Estimated by a model fitted to DFT

Calculations on the first-neighbour pair formed by an interstitial H atom and interstitial Co in HfO2 (Pca21) with ML-HSE06 (remark: shallow levels aren't counted) yield a thermodynamic charge transition level (0/-1) from the valence band of 4.58 eV.